| compound | space group | theory | remark | result |
|---|---|---|---|---|
| fluorite-type nickel disilicide (110) on a tetragonal scandium vanadate (101) substrate | - | ML-r2SCAN+rVV10 | this method failed a lab check | interfacial work of separation 0.67 J/m2 |
| Cu2Mg5Zn10Te16 (copper magnesium zinc telluride) | I-42m | ML-vdW-DF-cx | - | heat of formation -0.48 eV per atom |